Estimates for ideal, clean interfaces

{"formula": "4H-CdBr2(0001) [4H polytype] on an orthorhombic AlInN2(110) [wurtzite (10-10)] substrate", "xc": "ML-r2SCAN+rVV10", "work of separation [J/m²]": 0.4}
{"formula": "rock-salt ThGe(100) on an antifluorite Na2Te(111) substrate", "xc": "ML-r2SCAN+rVV10", "remark": "this method failed a lab check: work of separation", "work of separation [J/m²]": 0.6}
{"formula": "tetragonal SnO2(110) on a rhombohedral YOF(0001) substrate", "xc": "ML-r2SCAN+rVV10", "work of separation [J/m²]": 1.1}
{"formula": "orthorhombic FeB(001) on a B1 LiF(100) substrate", "xc": "ML-r2SCAN+rVV10", "remark": "this method failed a lab check: work of separation", "work of separation [J/m²]": 0.6}
{"formula": "hexagonal Ta2GaC(0001) on a rhombohedral SbI3(01-12) substrate", "xc": "ML-r2SCAN+rVV10", "remark": "this method failed a lab check: work of separation", "work of separation [J/m²]": 2.1}
{"formula": "orthorhombic CuSe2(101) on an orthorhombic YGe3(010) substrate", "xc": "ML-r2SCAN+rVV10", "work of separation [J/m²]": 2.6}
{"formula": "tetragonal Fe2B(001) on an orthorhombic SrCO3(101) substrate", "xc": "ML-r2SCAN+rVV10", "remark": "this method failed a lab check: work of separation", "work of separation [J/m²]": 0.7}
{"formula": "Fm-3m Al(111) on P4/nmm LaCuOSe(101)", "xc": "ML-r2SCAN+rVV10", "remark": "this method failed a lab check: work of separation", "work of separation [J/m²]": 1.1}
{"formula": "rhombohedral BaGeF6(11-20) on a trigonal Ge2Sb2Te5(0001) substrate", "xc": "ML-r2SCAN+rVV10", "work of separation [J/m²]": 0.2}
{"formula": "hexagonal AuSn(10-10) on an orthorhombic YGe(001) substrate", "xc": "ML-r2SCAN+rVV10", "work of separation [J/m²]": 1.7}
{"formula": "hexagonal WN(10-10) on a 413 MAX phase AlTi4N3(0001) substrate", "xc": "ML-r2SCAN+rVV10", "work of separation [J/m²]": 5}
{"formula": "tetragonal WSi2(001) on a tetragonal CuAl2(101) substrate", "xc": "ML-r2SCAN+rVV10", "work of separation [J/m²]": 2.6}
{"formula": "rhombohedral YOF(0001) on a rhombohedral Bi2Te3(0001) substrate", "xc": "ML-r2SCAN+rVV10", "work of separation [J/m²]": 0.2}
{"formula": "C49 ZrSi2(001) on a rhombohedral LaAlO3(11-20) substrate", "xc": "ML-r2SCAN+rVV10", "remark": "this method failed a lab check: work of separation", "work of separation [J/m²]": 1.2}
{"formula": "cubic LaZn(110) on a cubic Y2O3(110) substrate", "xc": "ML-r2SCAN+rVV10", "remark": "this method failed a lab check: work of separation", "work of separation [J/m²]": 2}
{"formula": "Au(111) on a B-type pentoxide-structured Ta2O5(100) substrate", "xc": "ML-r2SCAN+rVV10", "remark": "this method failed a lab check: a work of adhesion's change between two substrates", "work of separation [J/m²]": 0.6}
{"formula": "hexagonal WN(0001) on a hexagonal YCu5(11-21) substrate", "xc": "ML-r2SCAN+rVV10", "work of separation [J/m²]": 4.5}
{"formula": "monoclinic Al2O3(100) on an orthorhombic InGaN2(100) [wurtzite (11-20)] substrate", "xc": "ML-r2SCAN+rVV10", "work of separation [J/m²]": 0.8}
{"formula": "P63/mcm Nb5N6(0001) on P63/mmc Na3As(10-10)", "xc": "ML-r2SCAN+rVV10", "remark": "this method failed a lab check: work of separation", "work of separation [J/m²]": 2.3}
{"formula": "Cu(111) on an aluminium diboride-structured YB2(10−11) substrate", "xc": "ML-r2SCAN+rVV10", "remark": "this method has passed no lab check, and failed one on pairs that react", "work of separation [J/m²]": 2.8}
{"formula": "Cu3Au(111) on WSi-ended W5Si3(110) (W5Si3 structure)", "xc": "ML-r2SCAN+rVV10", "remark": "this method has passed no lab check, and failed one on pairs that react", "work of separation [J/m²]": 3.7}
{"formula": "tetragonal MnAl(001) on an orthorhombic BiTi8O7(010) substrate", "xc": "ML-r2SCAN+rVV10", "work of separation [J/m²]": 2.4}
{"formula": "hexagonal NbN(10-10) on a full-Heusler Co2FeAl(111) substrate", "xc": "ML-r2SCAN+rVV10", "work of separation [J/m²]": 2.8}
{"formula": "Al(111) on an andalusite-structured Al2SiO5(001) substrate", "xc": "ML-r2SCAN+rVV10", "remark": "this method failed a lab check: a work of adhesion's change between two substrates", "work of separation [J/m²]": 0.8}